Estimates for ideal, clean interfaces

Crystal  Method  Remark  Result
cubic LiCl(100) with an orthorhombic Cd2GeAs4(001) overlayer  ML-estimated r²SCAN+rVV10  -  work per unit area to separate the interface into two free surfaces 0.28 J/m^2
Pm-3m CoGa(110) on P-3m1 PdTe2(0001)  ML-estimated r²SCAN+rVV10  -  work per unit area to separate the interface into two free surfaces 1.43 J/m^2
cubic MgAl2O4(110) with a cubic CsCl(110) overlayer  ML-estimated r²SCAN+rVV10  -  work per unit area to separate the interface into two free surfaces 0.6 J/m^2
Rh(111) on TaSi2(0001) (C40 structure)  ML-estimated r²SCAN+rVV10  this method has passed no lab check, and failed one on pairs that react  reversible work per unit area to separate the interface into two free surfaces 5.2 J/m^2